Crystal  Space group  Theory  Refractive index at 589 nm (along c)
tetragonal TlRb2I5  #107  ML-r2SCAN+rVV10 shifted to the HSE06 gap  2.14